V_O⁰ in Rb₂BaB₄N₂O₅ (P1, No. 1) (oxygen-rich environment) was studied in ML-r2SCAN, where its defect formation energy equals 6.33 eV.

A neutral O vacancy in BaFeS2O8 (Fddd) (O-rich) was studied in ML-r2SCAN, where its defect formation energy equals 3.06 eV.

A neutral S vacancy in Be27PoS26 (R3m) (S-rich) was studied in ML-r2SCAN+rVV10, where its defect formation energy equals 4.75 eV.

V_N⁰ in ThMgZr₃N₆ (C2, No. 5) (nitrogen-rich environment) was studied in ML-r2SCAN, where its defect formation energy equals 2.76 eV.

V_Se⁰ in CaCu₂GeSe₄ (Ama2, No. 40) (selenium-rich environment) was studied in ML-r2SCAN, where its defect formation energy equals 1.81 eV.

V_H⁰ in Ga(OH)₃ (R3̄, No. 148) (hydrogen-rich environment) was studied in ML-r2SCAN, where its defect formation energy equals 2.96 eV.

V_Ge⁰ in Sc₂Ge₂O₇ (P2₁/m, No. 11) (germanium-rich environment) was studied in ML-r2SCAN, where its defect formation energy equals 8.90 eV.

V_Te⁰ in PbHgTe₂ (R3̄m, No. 166) (tellurium-rich environment) was studied in ML-r2SCAN+rVV10, where its defect formation energy equals 1.18 eV.

Within ML-r2SCAN, V_O⁰ in CaGeCdHfO₆ (R3, No. 146) (oxygen-rich environment) is found to have a defect formation energy of 5.01 eV.

V_Si⁰ in Ta₃SiTe₆ (Pnma, No. 62) (silicon-rich environment) was studied in ML-r2SCAN+rVV10, where its defect formation energy equals 1.74 eV.

V_Te⁰ in LiY₂AgTe₄ (P3m1, No. 156) (tellurium-rich environment) was studied in ML-r2SCAN+rVV10, where its defect formation energy equals 2.40 eV.

Within ML-PBEsol, V_O⁰ in SnHf₂₄O₄₇ (P1, No. 1) (oxygen-rich environment) is found to have a defect formation energy of 4.57 eV.